Estimates, from a fitted model

Each compound, then its ML-estimated band gap [eV]
Sn0.9Ga0.1Te 0.26
Cu0.05HfSe1.92S0.08 1.15
Sr3Ge6O12N2 (space group P-3, No. 147) 4.34
K0.95Cs0.05SiEuS4 1.74
In0.06Ga0.94N 3.03
Rb3PTe3O13 3.22
Cu0.09Ga1.91Se2.95 1.98
Tl2Bi2S6Si (space group P-3, No. 147) 1.38
ZrS1.22Se0.78 1.51
Cs2AgBiBr2.14I3.86 2.04
FeGdSb6S12 0.92
ZnFe1.65Ga0.35O4 2.05
TiAsIr 1.55
Al1.9Cu0.1S2.9 3.24
CoC2O2N2 3.86
K2P4Be4O15 7.87